ML estimates for possibly hypothetical materials (not calculations)

[ML-r2SCAN+rVV10] CuAu(101) on TiC(110) (rock salt structure) (remark: this method failed a lab check): interfacial work of separation = 3.09 J/m²